ML-r2SCAN with HSE06 band edges predicts that the H interstitial in Zn3Mo2O9 in P2_1/m (remark: further charges may be stable) has a (-1/0) level relative to the valence band maximum of 4.0 eV.
ML-r2SCAN+rVV10 gives ML PtSe2 on a ZrSiTe electrode a work of adhesion W_adh for rigid separation of 0.3 J m⁻².